Machine-learning estimates, not calculations

We ran ML-predicted r2SCAN+rVV10 on Fm-3m HfO2(111) on R-3m LiRhO2(10-14) and found that its work of separation is 1.53 J/m².

We ran ML-predicted r2SCAN+rVV10 on Pm-3m TlCl(110) on Pn-3m Ag2O(110) and found that its work of separation is 0.92 J/m².

We ran ML-predicted r2SCAN+rVV10 on I41/amd TbPO4(100) with a P-3m1 ZrTe2(0001) overlayer (remark: this method failed a lab check: work of separation) and found that its work of separation is 0.27 J/m².

We ran ML-predicted r2SCAN+rVV10 on Pnma PtSi(011) with an I4/mmm SrGa4(103) overlayer and found that its work of separation is 1.94 J/m².

We ran ML-predicted r2SCAN+rVV10 on P6422 TaSi2(0001) with a Pm-3m MgPd(100) overlayer and found that its work of separation is 3.48 J/m².

We ran ML-predicted r2SCAN+rVV10 on the interface between TiAl(101) and SrO(110) (remark: this method failed a lab check: a work of adhesion's change between two substrates) and found that its work of separation is 2.05 J/m².

We ran ML-predicted r2SCAN+rVV10 on Sn(100) on N-ended Ta2N(11−21) (ε-Fe2N structure) (remark: this method has passed no lab check, and failed one on pairs that react) and found that its work of separation is 1.09 J/m².

When R-3m BaTiF6(01-12) with a P42/mnm MoO2(100) overlayer is calculated with ML-predicted r2SCAN+rVV10 (remark: this method failed a lab check: work of separation), the work of separation is 0.64 J/m².

We ran ML-predicted r2SCAN+rVV10 on P63/mmc Mg(10-10) with a P4/mmm MnPt(001) overlayer and found that its work of separation is 2.78 J/m².

We ran ML-predicted r2SCAN+rVV10 on R-3m GaGeTe(0001) with a Pm-3m SrTl(100) overlayer (remark: this method failed a lab check: work of separation) and found that its work of separation is 0.92 J/m².

When Fm-3m Ag(100) on Cmme Pb2OClF(010) is calculated with ML-predicted r2SCAN+rVV10 (remark: this method failed a lab check: work of separation), the work of separation is 0.46 J/m².

We ran ML-predicted r2SCAN+rVV10 on Pnma SrSnO3(001) with an I4/mmm TiH2(101) overlayer (remark: this method failed a lab check: work of separation) and found that its work of separation is 2.06 J/m².

When P42/mnm V8N(110) on P63/mmc Co(10-11) is calculated with ML-predicted r2SCAN+rVV10, the work of separation is 4.61 J/m².

We ran ML-predicted r2SCAN+rVV10 on P42/mnm MgF2(110) with a R-3c InF3(10-14) overlayer and found that its work of separation is 1.09 J/m².

When I4/mmm OsAl2(001) with a P-3m1 CaMg2Sb2(0001) overlayer is calculated with ML-predicted r2SCAN+rVV10, the work of separation is 1.26 J/m².

We ran ML-predicted r2SCAN+rVV10 on I4/mcm Ir3Si(101) with a P6/mmm CoSn(20-21) overlayer and found that its work of separation is 3.56 J/m².